Surrogate-model predictions

formula  functional  ideal work of separation [J/m2]
NdCd(111) on a MnPt(101) substrate  surrogate r2SCAN+rVV10  2.9
Immm Ti3B4(001) on I4/mmm WSi2(001)  surrogate r2SCAN+rVV10  3.76
Ir(111) on an IrO<sub>2</sub>(100) substrate  surrogate r2SCAN+rVV10  2.63
Mo<sub>2</sub>GaC(10-10) on a TiRe(110) substrate  surrogate r2SCAN+rVV10  4.14